This document contains no calculations or measurements, only machine-learned estimates of what each named method would give. Some random noise has been added.

In estimated r2SCAN, the relaxed work of adhesion associated with a layer of Bi(0001) on a substrate of V-ended V2AlC(0001) (211 MAX structure) with 5.2 N atoms per square nanometre sandwiched between them (remark: not checked against measurements) is 0.49 J/m².
The estimated HSE06 value of the pairwise binding energy for substitutional Ni on the Ga site in the first coordination shell of Li at an interstitial site in zinc-blende GaAs (remark: all defects neutral) is 0.6 eV.
In estimated HSE06, the binding energy (separated minus paired, all defects neutral) associated with the first-neighbour pair formed by W at an interstitial site and the Al-on-Ge substitution in germanium is about 1.2 eV.
Estimated r2SCAN puts the dopant segregation energy (positive if the dopant prefers the semiconductor interior to every interface site) for an interface between CoSi (FeSi type) and SiGe(001) containing one C atom in an interstitial position (remark: an idealized interface) at -2.2 eV.
